Surrogate-model predictions

cubic Cu3Au(110) on an orthorhombic Ba2ZnBi2(010) substrate; ML-r²SCAN+rVV10 (remark: this method failed a lab check: work of separation); ideal work of separation (W_sep) 1.37 J/m²
tetragonal HfH2(101) on a cubic LaN(100) substrate; ML-r²SCAN+rVV10 (remark: this method failed a lab check: work of separation); ideal work of separation (W_sep) 1.39 J/m²